Estimates from a network trained on simulations for known or invented materials.

MnHf4(VO4)6 [#148] was studied in ML-r2SCAN+U (remark: without LO-TO splitting), where its maximum zone-center phonon frequency (no LO-TO splitting) equals 1031 cm^-1.
ScBiS3 [#62] was studied in ML-r2SCAN+rVV10, where its shear modulus μ equals 25.6 GPa.
the F-43m GaN(111)A/I4/mmm Na2HgO2(001) heterojunction was studied in ML-r2SCAN+rVV10 with HSE06 band edges, where its VBO (film relative to the substrate) equals 0.90 eV.
The S_As defect in CuGa3As2Se2 [#115] was studied in ML-DD-RSH-CAM (remark: further charges may be stable), where its (0/−1) thermodynamic transition level above the valence band edge equals 1.48 eV.